Machine-learning estimates, not calculations

Crystal & Theory & Remark & Work of separation [J/m²] \\
\hline
LaB6(111) [Pm-3m] with a Pd3Sn(111) [Pm-3m] overlayer & surrogate r2SCAN+rVV10 & - & 2.5 \\
Ag3PS4(010) [Pmn21] with a ZrSe2(0001) [P-3m1] overlayer & surrogate r2SCAN+rVV10 & - & 0.3 \\
Ca2PI(10-14) [R-3m] with a LiPd(0001) [P-6m2] overlayer & surrogate r2SCAN+rVV10 & this method failed a lab check: work of separation & 1.3 \\
Mo2C(111) [Pbcn] with a NdHg(100) [Pm-3m] overlayer & surrogate r2SCAN+rVV10 & - & 3.3 \\